Estimates, from a fitted model

Columns: ML-estimated band gap [electron volts]; ML-estimated bulk modulus [GPa]; ML-estimated Debye temperature θ_D [K]; ML-estimated formation enthalpy [eV atom⁻¹]
Rb₃Mg₃H₃N₁₀O₂₂ = 3.41, 29, 309, -0.93
Lu0.4Nd0.6VO4 = 3.56, 130, 394, -3.14
Ca₄HoBi₃O₁₀ = 3.37, 67, 312, -2.50
Nd₂SeS₂ = 2.57, 71, 272, -2.41
ZnCoMo3O8 = 1.40, 170, 453, -1.89
MgAl₄CuO₈ = 3.13, 190, 759, -3.05
Na₂Mg(SiSe₃)₂ = 2.93, 26, 204, -1.00
Sr₀.₉₂Ba₀.₀₈OHCl (space group P6₃mc, no. 186) = 6.30, 37, 264, -2.38
CsPrZnTe2.7Se0.3 = 1.76, 20, 150, -1.30
NaScSe0.25Te1.75 = 1.34, 35, 225, -1.40
Zr₄CdCu₃O₁₂ (space group Im3̄, no. 204) = 2.10, 190, 510, -2.62
V₂.₉₅Sc₂.₀₅CCl₈ = 1.90, 31, 258, -1.78
V0.47La7.53Nb7S22 = 0.54, 90, 315, -1.85
Mn0.1B0.9Cl2 (space group Pa-3) = 4.33, 11, 183, -1.02
CdO₀.₉₁₄Se₀.₀₈₆ (space group F4̄3m, no. 216) = 2.01, 130, 287, -1.28
AgCu₂AsSe₄ = 0.68, 62, 216, -0.15
CoI₃ = 1.85, 14, 122, -0.26
RbCd₃.₉₅Hg₀.₀₅Ga₅Se₁₂ = 2.20, 33, 195, -0.79
RbSbSe₄ = 1.69, 16, 150, -0.52
SrMgGeSe₄ = 2.41, 35, 229, -1.24
Ca₂ZnO₂F₂ = 5.19, 100, 490, -3.25
RbAsS₂ = 2.41, 14, 165, -0.74
Sr₄LaGe₃SbSe₁₃ = 1.76, 37, 213, -1.28
Nb₀.₁₁Ta₀.₈₉Cl₅ = 2.98, 11, 146, -1.45